Machine-learning estimates, not calculations

Calculations on Sr on Zr's site next to interstitial Cl in monoclinic ZrO2 with estimated HSE06 (remark: shallow levels aren't counted) yield a transition level above valence band (-2/-3) of 3.95 eV.

Calculations on the Fe_Hf-Sc_Hf complex in monoclinic HfO2 with ML-predicted HSE06 (remark: shallow levels aren't counted) yield a transition level above valence band (0/-1) of 0.98 eV.